A fitted model's guesses for known or invented materials (not first-principles results):

LiNiCr(PO4)2 in Pmn21, orthorhombic by ML-r2SCAN+U+rVV10 => vibrational free energy (600 K) 9 meV/atom
Y3NiAl3Au2 in P-62m by ML-r2SCAN => vibrational free energy (600 K) -168 meV/atom
SrCaAg2N2 in P-3m1 by ML-r2SCAN => vibrational free energy (600 K) -140 meV/atom
AlF3 in R-3c by ML-r2SCAN => vibrational free energy (600 K) -24 meV/atom
MgAl2C5 in C2, monoclinic by ML-r2SCAN => vibrational free energy (600 K) 32 meV/atom
AlGaF6 in Pc, monoclinic by ML-r2SCAN => vibrational free energy (600 K) -42 meV/atom
Ti4V6Sb5C5 in P63/mmc, hexagonal by ML-r2SCAN => vibrational free energy (600 K) -79 meV/atom
beta-TiCu3 by ML-r2SCAN => vibrational free energy (600 K) -139 meV/atom
Ge3(BO3)As in P63/mmc by ML-r2SCAN => vibrational free energy (600 K) -76 meV/atom
CuMnAsO4 in Imma, orthorhombic by ML-r2SCAN => vibrational free energy (600 K) -56 meV/atom
Ag3PtSc3O8 in C2/m, monoclinic by ML-r2SCAN => vibrational free energy (600 K) -71 meV/atom
KBaNbS4 in Pnma, orthorhombic by ML-r2SCAN+rVV10 => vibrational free energy (600 K) -174 meV/atom
LaHf4Cu5Ni3 in I4/mmm, tetragonal by ML-r2SCAN => vibrational free energy (600 K) -180 meV/atom
alpha-NaFeO2-type potassium bismuth sulfide by ML-r2SCAN+rVV10 => vibrational free energy (600 K) -186 meV/atom
K2Li2SiO4 in P-1, triclinic by ML-r2SCAN => vibrational free energy (600 K) -41 meV/atom
Ga4CoTl in P4/mcc, tetragonal by ML-r2SCAN => vibrational free energy (600 K) -206 meV/atom
Mg3ZnThWO9 in Pnn2 by ML-r2SCAN => vibrational free energy (600 K) -45 meV/atom
Sr2MnO3 in C2/c, monoclinic by ML-r2SCAN+U => vibrational free energy (600 K) -104 meV/atom
Ca4Pb2O in C2/m, monoclinic by ML-r2SCAN => vibrational free energy (600 K) -183 meV/atom
PtTiSF6 in C2, monoclinic by ML-r2SCAN+U => vibrational free energy (600 K) -91 meV/atom
DyInS2 in R-3m, rhombohedral by ML-r2SCAN+rVV10 => vibrational free energy (600 K) -200 meV/atom
Sc5Si2Ni2 in I4/m, tetragonal by ML-r2SCAN => vibrational free energy (600 K) -128 meV/atom
In2CO in P-4m2 by ML-r2SCAN => vibrational free energy (600 K) -86 meV/atom
InY(BO3)2 in R-3, rhombohedral by ML-r2SCAN => vibrational free energy (600 K) 2 meV/atom